Estimates, from a fitted model

For each compound: ML-estimated static relative permittivity; ML-estimated forbidden gap [eV]
samarium manganese zinc oxide (Sm2MnZnO6), 20.8 2.15
lead tin iridium oxide (PbSn0.2Ir0.8O3), 34.4 0.49
tetragonal Ca2Si2NiO7 (space group P-42_1m, tetragonal), 11.5 5.23
Ho3AuO6, 14.3 2.69
Ba1.92Nd0.04Ce0.008Er0.032MgGe2O7, 8.8 5.21
barium tantalum oxide (BaTa4O11), 46.0 4.13
tetragonal Sm2Ti1.84Si0.16O5Se2 (space group I4/mmm, tetragonal), 30.1 1.33
trigonal barium calcium tantalum oxide (BaCa4Ta4O15) (space group P-3m1, trigonal), 34.0 4.35
monoclinic barium praseodymium platinum oxide (Ba2PrPtO6) (space group C2/m, monoclinic), 20.2 2.13
cubic ScF0.99Cl2.01 (space group Pm-3m, cubic), 8.1 5.92
gadolinium lutetium oxide (GdLuO3), 23.1 5.77
lithium vanadium lead oxide (LiVPbO4), 22.8 2.96
RbGaH4As4O14, 7.2 4.62
calcium strontium tungsten oxide (Ca2.4Sr0.6WO6), 18.4 3.65
SeF4, 7.0 5.94
DyTaSiO6, 18.5 4.68
Ba2Yb0.75Dy0.25NbCe0.018Se6.036, 24.5 0.95
FBr, 4.59 2.71
rubidium copper bromide (Rb2CuBr4), 5.8 1.68
Rb2Li2GeO4, 8.2 5.18
Li0.95Rb0.05NbZnO4, 14.6 3.77
holmium zirconium tantalum oxide (HoZrTaO6), 24.3 4.51
As4Cd7Cl2O16, 10.2 3.68
Cd4Sn6ON12, 15.8 1.39
ordered Ba0.5Sr0.5MoN4, 12.6 2.03
AuCl6La, 6.3 2.44
CoNiSe0.1O1.9, 11.3 2.62
lead titanium tin oxide (PbTi0.23Sn0.77O3), 162 3.43
Ba2Ce0.018DySb0.98As0.02O6.04, 19.6 4.19
Li2P2NiO7, 6.4 5.09
strontium tantalum niobium oxide (Sr5Ta2.1Nb1.9O15), 35.0 4.07
monoclinic niobium manganese nickel oxide (Nb2MnNi2O8) (space group C2/c, monoclinic), 17.5 2.28